compound  symmetry  system  method  phonon frequency below which 50% of the heat is carried [cm^-1]
V7OsCa12O32  P1, triclinic  at 300 K  ML-r2SCAN meta-GGA  53.9
WIn6SeO15  I422, tetragonal  at 300 K  ML-r2SCAN meta-GGA  51.2
half-Heusler lithium magnesium nitride  -  at 300 K  ML-r2SCAN meta-GGA  170
V2Al4O11  P-1, triclinic  at 300 K  ML-r2SCAN meta-GGA  79.1
TlSb2O6  P-31m  at 300 K  ML-r2SCAN meta-GGA  78.0
MgSr3Ge2  Ibam, orthorhombic  at 300 K  ML-r2SCAN meta-GGA  38.9
Zn3U3Ho2Ba9Te19Se2  P-1, triclinic  at 300 K  ML-r²SCAN+rVV10  25.5
Hg15ZnMg15CaO32  P-1, triclinic  at 300 K  ML-r2SCAN meta-GGA  46.5
BiVRbSbO7  Pc, monoclinic  at 300 K  ML-r²SCAN+U  50.2
Sc4Al2Ga9Au3N18  P-1  at 300 K  ML-r2SCAN meta-GGA  67.3
CrNdNaO4  Pbcn, orthorhombic  at 300 K  ML-r2SCAN meta-GGA  56.1
TiSrGe2O7  Cmcm, orthorhombic  at 300 K  ML-r2SCAN meta-GGA  94
LaNaP2S6  P1, triclinic  at 300 K  ML-r2SCAN meta-GGA  29.9
ReInBaO6  P-31c, trigonal  at 300 K  ML-r2SCAN meta-GGA  45.4
Al6MgSiAs8  P-42m, tetragonal  at 300 K  ML-r²SCAN+rVV10  59.6
ZnBeSi2As4  C2/c, monoclinic  at 300 K  ML-r2SCAN meta-GGA  54.6